Surrogate-model predictions

## Fm-3m ZrO2(110) on R-3 MgPdF6(01-12)
ML-estimated r²SCAN+rVV10 results
work of separation: 1 J/m²

## cubic GeTe(110)/tetragonal ZnAl2Te4(100) interface
ML-estimated r²SCAN+rVV10 results
work of separation: 0.3 J/m²

## hexagonal Ta2AlC(0001)/hexagonal BeO(0001)A interface
ML-estimated r²SCAN+rVV10 results
remark: this method failed a lab check: work of separation
work of separation: 3.1 J/m²

## tetragonal MoSi2(001)/trigonal TiTe2(0001) interface
ML-estimated r²SCAN+rVV10 results
work of separation: 0.8 J/m²

## Fd-3m LaPt2(110) on Pnma Ni2Si(100)
ML-estimated r²SCAN+rVV10 results
work of separation: 3 J/m²

## TaN(11-20) (P-6m2)/TiO2(110) (P42/mnm) interface
ML-estimated r²SCAN+rVV10 results
remark: this method failed a lab check: work of separation
work of separation: 2.3 J/m²

## tetragonal V5Si3(100)/hexagonal ScB2(10-11) interface
ML-estimated r²SCAN+rVV10 results
work of separation: 4.1 J/m²

## tetragonal Cr5B3(001)/monoclinic GdTaO4(001) interface
ML-estimated r²SCAN+rVV10 results
remark: this method failed a lab check: work of separation
work of separation: 2.9 J/m²

## P42/nmc Nb4O5(100) on R-3 Y6WO12(01-12)
ML-estimated r²SCAN+rVV10 results
remark: this method failed a lab check: work of separation
work of separation: 2.1 J/m²

## hexagonal Os(0001)/hexagonal Ti3SiC2(0001) interface
ML-estimated r²SCAN+rVV10 results
work of separation: 5.7 J/m²

## cubic ZrW2(111)/hexagonal BN(0001) interface
ML-estimated r²SCAN+rVV10 results
remark: this method failed a lab check: work of separation
work of separation: 0.8 J/m²

## cubic PdCu3(110)/cubic Ag(110) interface
ML-estimated r²SCAN+rVV10 results
work of separation: 2.5 J/m²

## Pm-3m MgPd(100) on Pm-3m Mg3NF3(100)
ML-estimated r²SCAN+rVV10 results
remark: this method failed a lab check: work of separation
work of separation: 1.3 J/m²

## tetragonal In(001)/cubic RhSi(111) interface
ML-estimated r²SCAN+rVV10 results
work of separation: 2.6 J/m²

## cubic YH2(111)/hexagonal BaAgSb(0001) interface
ML-estimated r²SCAN+rVV10 results
remark: this method failed a lab check: work of separation
work of separation: 0.3 J/m²

## tetragonal TaNi2(112)/tetragonal Ta2Ni(211) interface
ML-estimated r²SCAN+rVV10 results
work of separation: 5.3 J/m²

## tetragonal CoGa3(001)/tetragonal CdZnTe2(112) [zincblende (110)] interface
ML-estimated r²SCAN+rVV10 results
remark: this method failed a lab check: work of separation
work of separation: 1.2 J/m²

## tetragonal Nb5Ge3(110)/hexagonal Ti2GaN(0001) interface
ML-estimated r²SCAN+rVV10 results
work of separation: 4.6 J/m²

## cubic Rb2O(111)/cubic InSb(111)A interface
ML-estimated r²SCAN+rVV10 results
work of separation: 0.9 J/m²

## cubic HoMg(110)/rhombohedral AgScO2(01-12) interface
ML-estimated r²SCAN+rVV10 results
remark: this method failed a lab check: work of separation
work of separation: 2.9 J/m²

## cubic Fe4N(110)/trigonal Te(10-10) interface
ML-estimated r²SCAN+rVV10 results
remark: this method failed a lab check: work of separation
work of separation: 2.6 J/m²

## orthorhombic LaLuO3(100)/cubic Cu3NbSe4(110) interface
ML-estimated r²SCAN+rVV10 results
work of separation: 1 J/m²

## tetragonal RuO2(100)/cubic LuN(100) interface
ML-estimated r²SCAN+rVV10 results
remark: this method failed a lab check: work of separation
work of separation: 1.6 J/m²

## hexagonal Re(0001)/rhombohedral MgPSe3(0001) interface
ML-estimated r²SCAN+rVV10 results
remark: this method failed a lab check: work of separation
work of separation: 1.9 J/m²

## cubic Na(100)/rhombohedral KHoS2(10-14) interface
ML-estimated r²SCAN+rVV10 results
remark: this method failed a lab check: work of separation
work of separation: 0.7 J/m²

## hexagonal Re(0001)/orthorhombic V2MoO8(010) interface
ML-estimated r²SCAN+rVV10 results
remark: this method failed a lab check: work of separation
work of separation: 2.5 J/m²

## Pm-3m CsHgF3(100) on Pnma LaFeO3(100)
ML-estimated r²SCAN+rVV10 results
work of separation: 1.7 J/m²

## cubic MgTe2(100)/orthorhombic SrIn2O4(001) interface
ML-estimated r²SCAN+rVV10 results
work of separation: 1 J/m²

## Fm-3m Al(100) on Pm-3m MgAg(111)
ML-estimated r²SCAN+rVV10 results
work of separation: 1.9 J/m²

## tetragonal Cr5B3(101)/cubic CoSi2(110) interface
ML-estimated r²SCAN+rVV10 results
work of separation: 4.6 J/m²

## cubic NdCd(100)/hexagonal LaCu2(0001) interface
ML-estimated r²SCAN+rVV10 results
work of separation: 2.6 J/m²

## tetragonal FePt(101)/orthorhombic W2C(010) interface
ML-estimated r²SCAN+rVV10 results
work of separation: 4.4 J/m²